crystal  symmetry  method  effective mass of electrons [m0]
Tl2SiTe2Se  I41/a  ML-r2SCAN+rVV10  0.47
Br<sub>3</sub>Cl<sub>3</sub>Er<sub>2</sub>Tb<sub>2</sub>  No. 2  ML-r2SCAN+rVV10  1.50
K<sub>2</sub>Nb<sub>2</sub>O<sub>7</sub>Ra  No. 5  ML-DFT (r2SCAN)  0.72
C28H28O2Sb2  P-1  ML-r2SCAN+rVV10  3.9
KTmO2  R-3m  ML-DFT (r2SCAN)  0.63
AsCuNiO<sub>7</sub>P  No. 3  ML-r2SCAN+U  10.1
C7H12NO5P  P-1  ML-r2SCAN+rVV10  7.1
Cs<sub>2</sub>Li<sub>2</sub>P<sub>2</sub>S<sub>6</sub>  No. 12  ML-r2SCAN+rVV10  0.67
Sc2TiPdO6  Pbca  ML-DFT (r2SCAN)  3.3
NaS<sub>4</sub>ScZr  No. 74  ML-DFT (r2SCAN)  0.67
Br<sub>4</sub>CsK<sub>3</sub>  No. 65  ML-r2SCAN+rVV10  0.38
Al<sub>2</sub>Ca<sub>8</sub>CrN<sub>9</sub>  No. 1  ML-DFT (r2SCAN)  5.9
Cl<sub>6</sub>Cs<sub>2</sub>LaRb  No. 12  ML-r2SCAN+rVV10  12.9
Cs<sub>3</sub>O<sub>6</sub>PuRb<sub>2</sub>  No. 12  ML-DFT (r2SCAN)  21.2
Ca<sub>2</sub>O<sub>18</sub>S<sub>2</sub>Sr<sub>7</sub>Y<sub>2</sub>  No. 166  ML-r2SCAN+rVV10  0.69
HfS<sub>5</sub>SnSr  No. 15  ML-DFT (r2SCAN)  0.44
C<sub>3</sub>H<sub>9</sub>BF<sub>3</sub>P  No. 11  ML-r2SCAN+rVV10  1.56
Ca<sub>6</sub>O<sub>8</sub>Si  No. 225  ML-DFT (r2SCAN)  0.52
GeS<sub>3</sub>Zn<sub>2</sub>  No. 71  ML-DFT (r2SCAN)  0.29
BrLi<sub>3</sub>PtS<sub>3</sub>  No. 6  ML-DFT (r2SCAN)  0.63
CsHgNaS<sub>2</sub>  No. 67  ML-r2SCAN+rVV10  0.54
Cl<sub>3</sub>FNO<sub>3</sub>Ru<sub>2</sub>  No. 15  ML-DFT (r2SCAN)  14.3
FNa  No. 225  ML-DFT (r2SCAN)  0.55
Cu<sub>8</sub>Lu<sub>4</sub>S<sub>6</sub>Se<sub>6</sub>U  No. 148  ML-DFT (r2SCAN)  6.0
Ba<sub>4</sub>Co<sub>4</sub>O<sub>15</sub>Pr<sub>2</sub>Sr<sub>2</sub>  No. 9  ML-r2SCAN+U  30
KAgAl2I8  R-3  ML-r2SCAN+rVV10  0.51
BrI<sub>4</sub>Na<sub>5</sub>  No. 139  ML-r2SCAN+rVV10  0.31
As<sub>2</sub>Ba<sub>3</sub>GaLiO<sub>5</sub>Sc<sub>2</sub>  No. 119  ML-DFT (r2SCAN)  0.44
Br<sub>12</sub>Cd<sub>3</sub>Mg<sub>2</sub>Na<sub>2</sub>  No. 55  ML-r2SCAN+rVV10  0.35
CaNiO<sub>6</sub>Ti<sub>2</sub>  No. 146  ML-DFT (r2SCAN)  8.9
CaNb2O6  Pbcn  ML-DFT (r2SCAN)  6.3
Sb<sub>2</sub>SeSn<sub>2</sub>Te<sub>4</sub>  No. 164  ML-r2SCAN+rVV10, without spin-orbit coupling, over all directions  0.160